These calculated values have been blurred a little, so none is exact

## 4H-SiC (P63mc), As on Si's site next to interstitial H
approximate HSE06 results
complex binding energy for E_F = E_v + E_g/2 (positive means attraction): -0.34 eV

## 2H-MoS2 (P63/mmc), O on S's site next to Ta on Mo's site
approximate HSE06 results
complex binding energy for n-type limit, E_F = E_c (positive means attraction): 0.46 eV

## wurtzite AlN (P63mc, no. 186), Ca–Ca defect pair (CaAl–CaAl)
approximate HSE06 results
complex binding energy for neutral defects (positive means attraction): 0.28 eV

## InP (F-43m), Ca migration by the interstitial mechanism, zinc-blende, charge +2
approximate HSE06 results
E_mig for 3D diffusion: 1.16 eV

## diamond-cubic Ge (Fd-3m, no. 227), Bi–C defect pair (BiGe–CGe)
approximate HSE06 results
(0/-) charge transition level above the VBM: 0.53 eV

## C-type Y2O3, F–H defect pair (F_{O}–H_{i})
approximate HSE06 results
(2+/0) charge transition level below the CBM: 2 eV

## ordered Hf0.5Zr0.5O2 (Pc, no. 7), W–Y defect pair (WHf–YZr), an ordered alloy
approximate HSE06 results
complex binding energy for (W_{Hf}-Y_{Zr})[3-] from W_{Hf}[2-] + Y_{Zr}[-] (positive means attraction): -0.48 eV

## zinc-blende SiGe (F-43m), As on Si's site next to interstitial H, an ordered alloy
approximate HSE06 results
remark: As_Si–H_i(0) can rearrange into a lower defect; As_Si–H_i can rearrange into a lower defect
complex binding energy for E_F = E_v + E_g/2 (positive means attraction): 0.34 eV

## monoclinic HfO2 (P21/c, no. 14), O–O defect pair (O_{i}–O_{i})
approximate HSE06 results
remark: O_i–O_i(0) is lower with its parts further apart
(0/2-) charge transition level above the VBM: 1.58 eV

## beta-Ga2O3, Fe–Li defect pair (FeGa–LiGa)
approximate HSE06 results
complex binding energy for (Fe_{Ga}-Li_{Ga})[2-] from Fe_{Ga}[0] + Li_{Ga}[2-] (positive means attraction): -0.03 eV

## monoclinic ZrO2 (P21/c), Sr on Zr's site next to Sr on Zr's site
approximate HSE06 results
complex binding energy for n-type limit, E_F = E_c (positive means attraction): -0.87 eV

## zinc-blende GaP, interstitial As diffusion, q = +1
approximate r²SCAN results
E_mig for 3D diffusion: 1.13 eV

## quartz (SiO2) (P3221, no. 154), Zr–H defect pair (Zr_{Si}–H_{i})
approximate HSE06 results
(+/-) charge transition level above the VBM: 5.07 eV

## rutile TiO2, interstitial Cl diffusion, q = -1
approximate r²SCAN results
remark: r2SCAN's barrier changed by +0.42 eV from the smaller supercell to the larger, so it may not be converged in the cell's size; In r2SCAN another form that isn't compact lies up to 0.5 eV below the one that the barrier counts from
E_mig for 3D diffusion: 1.4 eV

## wurtzite ZnO (P63mc), Si on Zn's site next to interstitial H
approximate HSE06 results
complex binding energy for (Si_{Zn}-H_{i})[+] from Si_{Zn}[2+] + H_{i}[+] + 2 e⁻ (positive means attraction): -0.53 eV

## CuAu-I ordered InGaAs2 (P-4m2), Be on Ga's site next to Te on As's site, an ordered alloy
approximate HSE06 results
complex binding energy for neutral defects (positive means attraction): 0.94 eV

## ZnGaInO4 (P2/m, no. 10), N–vacancy defect pair (NO–VIn), an ordered alloy
approximate HSE06 results
remark: N_O–v_In(+2) may not be converged
(2+/+) charge transition level above the VBM: 2.2 eV

## diamond cubic Si, Zn–Co defect pair (Zn_{Si}–Co_{i})
approximate HSE06 results
(0/-) charge transition level above the VBM: 0.65 eV

## ZB GaAs, B–Be defect pair (BGa–BeGa)
approximate HSE06 results
complex binding energy for neutral defects (positive means attraction): 0.16 eV

## α-Al2O3 (R-3c), C on Al's site next to Mg on Al's site
approximate HSE06 results
complex binding energy for p-type limit, E_F = E_v (positive means attraction): 0.27 eV

## hexagonal La2O3 (P-3m1, no. 164), Hf–vacancy defect pair (HfLa–VLa)
approximate HSE06 results
complex binding energy for (Hf_{La}-V_{La})[2-] from Hf_{La}[+] + V_{La}[3-] (positive means attraction): 0.8 eV

## wurtzite GaN (P63mc, no. 186), Be–vacancy defect pair (BeGa–VGa)
approximate HSE06 results
remark: Be_Ga–v_Ga can rearrange into a lower defect
(2-/3-) charge transition level below the CBM: 0.61 eV

## α-quartz GeO2, interstitial N diffusion, q = -1
approximate HSE06 results
E_mig for 3D diffusion: 2.47 eV

## h-BN, C–Si defect pair (CB–SiB)
approximate HSE06 results
(+/0) charge transition level above the VBM: 3.26 eV

## bixbyite In2O3, interstitial vanadium diffusion, q = +5
approximate HSE06 results
E_mig for 3D diffusion: 1.88 eV

## rhombohedral YOF, interstitial Ti diffusion, q = +4
approximate r²SCAN results
remark: r2SCAN's barrier changed by +0.55 eV from the smaller supercell to the larger, so it may not be converged in the cell's size; In r2SCAN a form with the displaced host atom further from the guest, or the host further rearranged, lies up to 0.8 eV below the lowest compact form; In r2SCAN the search met a form with two or more host atoms on other elements' sites, 3.5 eV under the path's top; The r2SCAN search in 96 sites also met a path whose top is at only about 2.0 eV
barrier to migration along the (0 0 1) plane: 2.13 eV

## rutile SnO2, interstitial Ta diffusion, q = +3
approximate HSE06 results
remark: At the lowest form or the saddle a carrier is only weakly bound, and spreads over much of the supercell
barrier to migration along the (0 0 1) plane: 1.82 eV

## sinoite (Si2N2O), C–vacancy defect pair (CN–VO)
approximate HSE06 results
(2+/+) charge transition level above the VBM: 0.77 eV

## GaSb (F-43m), Hf migration by the vacancy mechanism, zinc-blende, on Ga's site, paired with a vacancy of Ga, charge -2
approximate r²SCAN results
remark: At the lowest form or the saddle a carrier is only weakly bound, and spreads over much of the supercell
E_mig for 3D diffusion: 1.49 eV